monoclinic Ba2GeO4 in P2_1/c, neutral V_O center, oxygen chemical potential at its upper limit / ML-HSE06 / formation energy 3.76 eV